Estimated by a model fitted to DFT

hexagonal Pd$_2$Si (0001) covered by bcc W (110) was studied in ML-r2SCAN+rVV10, where its separation work equals 4.1 J m-2.